GeBi2AsSe2 (C2/m) was studied in ML-r2SCAN meta-GGA (remark: without LO-TO splitting), where its highest phonon wavenumber at q = 0 (without LO–TO splitting) equals 236 cm⁻¹. Within ML-r2SCAN meta-GGA, Ru₂MgSnMn₂ (P6₃/mmc, no. 194) (remark: without LO-TO splitting) is found to have a highest phonon wavenumber at q = 0 (without LO–TO splitting) of 296 cm⁻¹. Within ML-r2SCAN meta-GGA, SmAsO₄ (I4₁/a, no. 88) (remark: without LO-TO splitting) is found to have a highest phonon wavenumber at q = 0 (without LO–TO splitting) of 829 cm⁻¹. In₂SnS₅ (P1, no. 1) was studied in ML-r²SCAN+rVV10 (remark: without LO-TO splitting), where its highest phonon wavenumber at q = 0 (without LO–TO splitting) equals 378 cm⁻¹. Co₅TeS₈ (P4₂22, no. 93) was studied in ML-r2SCAN meta-GGA (remark: without LO-TO splitting), where its highest phonon wavenumber at q = 0 (without LO–TO splitting) equals 393 cm⁻¹. Within ML-r2SCAN meta-GGA, LiZn2InO4 (I4/mmm) (remark: without LO-TO splitting) is found to have a highest phonon wavenumber at q = 0 (without LO–TO splitting) of 544 cm⁻¹. Sc2Fe2Sn2C (C2/m) was studied in ML-r2SCAN meta-GGA (remark: without LO-TO splitting), where its highest phonon wavenumber at q = 0 (without LO–TO splitting) equals 743 cm⁻¹. SrLaInSeS₃ (C2/c, no. 15) was studied in ML-r2SCAN meta-GGA (remark: without LO-TO splitting), where its highest phonon wavenumber at q = 0 (without LO–TO splitting) equals 328 cm⁻¹. V₃(O₂)F₁₃ (Pnma, no. 62) was studied in ML-r²SCAN+U (remark: without LO-TO splitting), where its highest phonon wavenumber at q = 0 (without LO–TO splitting) equals 1309 cm⁻¹. Within ML-r²SCANh, Sc14Sn12O45 (P1) (remark: without LO-TO splitting) is found to have a highest phonon wavenumber at q = 0 (without LO–TO splitting) of 752 cm⁻¹. Within ML-r2SCAN meta-GGA, SrScIrZr₆ (P-43n, no. 218) (remark: without LO-TO splitting) is found to have a highest phonon wavenumber at q = 0 (without LO–TO splitting) of 205 cm⁻¹. MnIn4GeI16 (Pm) was studied in ML-r²SCAN+U+rVV10 (remark: without LO-TO splitting), where its highest phonon wavenumber at q = 0 (without LO–TO splitting) equals 207 cm⁻¹. Within ML-r²SCAN+rVV10, AgBi₅Se₈ (F-43m, no. 216) (remark: without LO-TO splitting) is found to have a highest phonon wavenumber at q = 0 (without LO–TO splitting) of 190 cm⁻¹. BaGeTeO6 (P2/m) was studied in ML-HSE06 hybrid DFT (remark: without LO-TO splitting), where its highest phonon wavenumber at q = 0 (without LO–TO splitting) equals 750 cm⁻¹. Within ML-r²SCAN+U, ZnFeO2 (Pna21) (remark: without LO-TO splitting) is found to have a highest phonon wavenumber at q = 0 (without LO–TO splitting) of 582 cm⁻¹. Within ML-r²SCAN+U, HgGe(PO₄)₂ (C2/m, no. 12) (remark: without LO-TO splitting) is found to have a highest phonon wavenumber at q = 0 (without LO–TO splitting) of 1225 cm⁻¹.